Estimates from a network trained on simulations for real and hypothetical materials (not first-principles results):

When a dilute Ba solute in Sb [C2/m] is calculated with ML-r2SCAN+rVV10, the enthalpy of solution from the pure element is -1.61 eV.
We ran ML-DFT (r2SCAN) on a dilute Al solute in Mn [I-43m] and found that its enthalpy of solution from the pure element is -0.81 eV.
We ran ML-DFT (r2SCAN) on a dilute Zr solute in Cr [P6_3/mmc] and found that its enthalpy of solution from the pure element is 1.39 eV.
We ran ML-DFT (r2SCAN) on a dilute Ti solute in Ag [Fm-3m] and found that its enthalpy of solution from the pure element is 0.60 eV.